Approximate values from a learned model for known or invented materials.

With ML-r2SCAN+D3, we obtain for silicon-tellurium-selenium glass (17 at.% Si, 32 at.% Te and 51 at.% Se) (remark: a learned potential made the glass) a predicted band gap E_g excluding band-tail states of 1.40 eV.
Calculations on Hf9Ca2Ba4O24 (space group C2/m) (temperature: 300) with ML-r2SCAN meta-GGA yield a r2SCAN-BTE orientationally averaged lattice thermal conductivity at 300 K in the isotopically pure limit of 3.8 W m-1 K-1.
With ML-RPBE, we obtain for the (101) face of Pd9CoCr2 (space group P4/mmm) a RPBE ΔE_ads(*N) of -0.15 eV.
With ML-HSE06 hybrid DFT, we obtain for SnBiRu4V2 (space group I41/amd) a predicted bandgap of 0.00 eV.
Calculations on Nd2O3 (0001) on Al4C3 (0001) with ML-r2SCAN+rVV10 with HSE06 band edges (remark: 4f levels left out) yield a VBO (Nd2O3 − Al4C3) of -2.43 eV.
With ML-r2SCAN meta-GGA, we obtain for RhSr3 (space group Pnma) a bulk modulus K of 21.8 GPa.
Calculations on Hf6CN (space group C2) with ML-DFT (PBEsol) yield a bulk modulus K of 152 GPa.
Calculations on the (010) face of Bi23Ge2AsO40 (space group P1) (from the bulk band edges) with ML-HSE06 hybrid DFT yield a VBM depth below vacuum of 5.58 eV.
Calculations on Si-Mg-Ti-O glass (cation ratio Si:Mg:Ti = 72:24:4) with ML-HSE06 hybrid DFT (remark: a learned potential made the glass) yield a predicted bandgap with tail states of 4.71 eV.
Calculations on fluorine incorporated on the oxygen sublattice in TiBi2O5 (space group Cmc21) with ML-HSE06 hybrid DFT (remark: further charges may be stable) yield a (0/+1) level relative to the valence band maximum of 3.35 eV.
With ML-RPBE, we obtain for the (110) face of Sc8Sb2Te3Se2S (space group F-43m) a RPBE ΔE_ads(*H) of -0.78 eV.
Calculations on Pb2Hf3B4 (space group P-6m2) with ML-r2SCAN meta-GGA yield a predicted bandgap of 0.00 eV.
With ML-r2SCAN+rVV10 with HSE06 band edges, we obtain for the NdGa2 (0001)/PrBr3 (10-11) contact (remark: this method failed a lab check; 4f levels left out) a Φ_Bn of 0.63 eV.
With ML-DD-RSH-CAM, we obtain for tin incorporated on the selenium sublattice in MoUK4Se6O2 (space group Immm) (remark: further charges may be stable) a (0/+1) level relative to the valence band maximum of 1.23 eV.
Calculations on amorphous Hf70Nb18La10Ti2 oxide with ML-r2SCAN+rVV10 (remark: a learned potential made the glass) yield a density (d) of 8.09 g/cc.
With ML-DD-RSH-CAM, we obtain for a tellurium monovacancy in RaTe (space group Fm-3m) (remark: further charges may be stable) a (0/+1) level relative to the valence band maximum of 2.66 eV.
Calculations on the HgxMg1−xTe (x = 0.5625)/HgxCd1−xTe (x = 0.4375) heterojunction, strained to CdTe (001) with ML-HSE06 with spin–orbit coupling (remark: this method failed a lab check) yield a CBO (Hg0.4375Cd0.5625Te − Hg0.5625Mg0.4375Te) of -0.25 eV.
With ML-r2SCAN with HSE06 band edges, we obtain for chlorine incorporated on the oxygen sublattice in SrBa2TeO6 (space group Fm-3m) (remark: further charges may be stable) a (0/+1) level relative to the valence band maximum of 3.73 eV.
With ML-r2SCAN+rVV10, we obtain for amorphous Zr80Mg20 oxide (remark: a learned potential made the glass) a tensile modulus of 139 GPa.
Calculations on the (010) surface of Zr3AuN (space group Cmcm) with ML-r2SCAN meta-GGA yield a surface formation energy of 1.87 J/m2.
With ML-r2SCAN+rVV10, we obtain for amorphous Sb42Zr7Se51 (remark: a learned potential made the glass) an E_form of -0.28 eV/atom.
Calculations on CoMnAs2 (space group P-6m2) with ML-r2SCAN+rVV10 yield a shear modulus of 61 GPa.
Calculations on RuMg3O5 (space group I41/amd) with ML-r2SCAN meta-GGA yield an electrical resistivity at 300 K of 64 μΩ-cm.
With ML-r2SCAN+rVV10, we obtain for the (100) face of ReLaO4F2 (space group P21/c) a VBM depth below vacuum of 8.91 eV.